Estimates for ideal, clean interfaces

{"compound": "Fm-3m Co2MnAl(110) on Pm-3n V3Ge(110)", "method": "ML-r2SCAN+rVV10", "work of separation [J/m²]": 4.88}
{"compound": "Ta₂B(101) (I4/mcm)/AgCl(110) (Fm3̄m) interface", "method": "ML-r2SCAN+rVV10", "remark": "this method failed a lab check: work of separation", "work of separation [J/m²]": 2.49}
{"compound": "Cu₂ZnSnS₄(100) (I4̄)/La₄Ti₃O₁₂(101̄4) (R3̄) interface", "method": "ML-r2SCAN+rVV10", "work of separation [J/m²]": 1.4}
{"compound": "LaAlO₃(011̄2) (R3̄c)/Ba₄Sb₂O(001) (I4/mmm) interface", "method": "ML-r2SCAN+rVV10", "work of separation [J/m²]": 2.01}
{"compound": "I4/m Ti5Te4(100) on F-43m ScPdSb(110)", "method": "ML-r2SCAN+rVV10", "remark": "this method failed a lab check: work of separation", "work of separation [J/m²]": 1.12}
{"compound": "TaGe₂(101̄0) (P6₂22)/Ta₃B₂(100) (P4/mbm) interface", "method": "ML-r2SCAN+rVV10", "work of separation [J/m²]": 4.34}
{"compound": "Pm-3m VTc(110) on Imm2 Cu2SnTe3(010)", "method": "ML-r2SCAN+rVV10", "work of separation [J/m²]": 2.23}
{"compound": "P2/c YTaO4(001) on Fm-3m K2Pt(110)", "method": "ML-r2SCAN+rVV10", "work of separation [J/m²]": 0.82}
{"compound": "Zr₃O(0001) (R3̄c)/InBi(001) (P4/nmm) interface", "method": "ML-r2SCAN+rVV10", "work of separation [J/m²]": 2.14}
{"compound": "SrAg₅(101̄0) (P6/mmm)/Bi₂Te₂Se(0001) (R3̄m) interface", "method": "ML-r2SCAN+rVV10", "remark": "this method failed a lab check: work of separation", "work of separation [J/m²]": 0.96}
{"compound": "P63/mmc Nb4AlC3(0001) on I-42d AgInS2(110)", "method": "ML-r2SCAN+rVV10", "remark": "this method failed a lab check: work of separation", "work of separation [J/m²]": 2.77}
{"compound": "Nb(111) (Im3̄m)/IrGe₄(0001) (P3₁21) interface", "method": "ML-r2SCAN+rVV10", "work of separation [J/m²]": 4.2}
{"compound": "HfO₂(001) (P4₂/nmc)/Sr₂B₂O₅(001) (P2₁/c) interface", "method": "ML-r2SCAN+rVV10", "work of separation [J/m²]": 1.04}
{"compound": "C2/m NbSb2(10-1) on I4/mcm V5Si3(100)", "method": "ML-r2SCAN+rVV10", "work of separation [J/m²]": 2.71}
{"compound": "Sm(0001) (P6₃/mmc)/Re(101̄1) (P6₃/mmc) interface", "method": "ML-r2SCAN+rVV10", "work of separation [J/m²]": 3.72}
{"compound": "Co₂AlSi₂(0001) (P3̄m1)/NbB(010) (Cmcm) interface", "method": "ML-r2SCAN+rVV10", "work of separation [J/m²]": 4.61}
{"compound": "Co(111) (Fm3̄m)/HfO₂(001) (P4₂/nmc) interface", "method": "ML-r2SCAN+rVV10", "remark": "this method failed a lab check: work of separation", "work of separation [J/m²]": 1.42}
{"compound": "Ti₂GaC(0001) (P6₃/mmc)/Hf₅Al₃N(101̄0) (P6₃/mcm) interface", "method": "ML-r2SCAN+rVV10", "work of separation [J/m²]": 3.88}
{"compound": "Be(0001) (P6₃/mmc)/P₂O₅(100) (Pnma) interface", "method": "ML-r2SCAN+rVV10", "remark": "this method failed a lab check: work of separation", "work of separation [J/m²]": 0.38}
{"compound": "HgCdO₂(100) (C2/m)/Sr₂PdO₃(001) (Immm) interface", "method": "ML-r2SCAN+rVV10", "work of separation [J/m²]": 0.88}
{"compound": "TiSi₂(001) (Fddd)/BaNb₄O₆(100) (P4/mmm) interface", "method": "ML-r2SCAN+rVV10", "work of separation [J/m²]": 3.18}
{"compound": "Ti₂O(0001) (P3̄m1)/VRh₃(111) (Pm3̄m) interface", "method": "ML-r2SCAN+rVV10", "work of separation [J/m²]": 5.6}
{"compound": "TaN(100) (Fm3̄m)/Ba₂PdF₆(100) (Cmce) interface", "method": "ML-r2SCAN+rVV10", "remark": "this method failed a lab check: work of separation", "work of separation [J/m²]": 1.64}
{"compound": "Ta₂Si(211) (I4/mcm)/Cr(110) (Im3̄m) interface", "method": "ML-r2SCAN+rVV10", "work of separation [J/m²]": 4.33}
{"compound": "Cmcm ZrSi(111) on P-3m1 PtSe2(0001)", "method": "ML-r2SCAN+rVV10", "work of separation [J/m²]": 1.06}
{"compound": "RhTe(101̄1) (P6₃/mmc)/La₃TaO₇(001) (Cmcm) interface", "method": "ML-r2SCAN+rVV10", "remark": "this method failed a lab check: work of separation", "work of separation [J/m²]": 1.2}
{"compound": "Pm-3m SrTiO3(100) on R-3 CaSnO3(10-14)", "method": "ML-r2SCAN+rVV10", "work of separation [J/m²]": 1.33}
{"compound": "YPt₂(110) (Fd3̄m)/Ru(0001) (P6₃/mmc) interface", "method": "ML-r2SCAN+rVV10", "work of separation [J/m²]": 3.65}
{"compound": "YB₂(101̄1) (P6/mmm)/Pr₂O₃(110) (Ia3̄) interface", "method": "ML-r2SCAN+rVV10", "remark": "this method failed a lab check: work of separation", "work of separation [J/m²]": 1.53}
{"compound": "WSi₂(110) (I4/mmm)/BaTe₃(100) (P4̄2₁m) interface", "method": "ML-r2SCAN+rVV10", "remark": "this method failed a lab check: work of separation", "work of separation [J/m²]": 1.42}
{"compound": "NbIr(101) (P4/mmm)/AlF₃(101̄1) (R3̄c) interface", "method": "ML-r2SCAN+rVV10", "remark": "this method failed a lab check: work of separation", "work of separation [J/m²]": 0.97}
{"compound": "Ag(110) (Fm3̄m)/TiRu(110) (Pm3̄m) interface", "method": "ML-r2SCAN+rVV10", "work of separation [J/m²]": 2.66}